Machine-learning estimates, not calculations

{"compound": "GaSb", "system": "Ga-vacancy-assisted migration of Ga-site Ta, singly negative", "method": "surrogate HSE06", "migration barrier [eV]": 2.06}
{"compound": "GaP", "system": "Ga-vacancy-assisted migration of Ga-site Sr, net charge -4", "method": "ML-estimated r2SCAN", "migration barrier [eV]": 2.38}
{"compound": "ZnO", "system": "Ga on the O site next to Hf on the Zn site", "method": "ML-estimated HSE06", "remark": "shallow levels aren't counted", "transition level (3+/+) below E_c [eV]": 1.81}
{"compound": "CaF2", "space_group": "Fm-3m", "system": "B on Ca's site next to Mg on Ca's site", "method": "ML-estimated HSE06", "remark": "shallow levels aren't counted", "triple donor level (3+/2+) below E_c [eV]": 9.19}
{"compound": "Si", "system": "interstitial F next to a Si interstitial", "method": "ML-estimated HSE06", "remark": "shallow levels aren't counted", "transition level (+/−) above E_v [eV]": 0.96}
{"compound": "anatase TiO2", "system": "F on the O site next to Mg on the Ti site", "method": "ML-HSE06", "binding energy (> 0 is attractive) for (F_O-Mg_Ti)[+] formed from F_O[+] + Mg_Ti[0] [eV]": 0.37}
{"compound": "monoclinic HfO2", "space_group": "P21/c", "system": "interstitial Al (Al_i) diffusion, singly positive", "method": "ML-estimated r2SCAN", "migration barrier [eV]": 2.54}
{"compound": "InGaZnO4", "space_group": "P2/m", "system": "B on the Ga site next to Sn on the Zn site, ordered arrangement of the alloy atoms", "method": "ML-HSE06", "binding energy (> 0 is attractive) for E_F at the VBM [eV]": 0.03}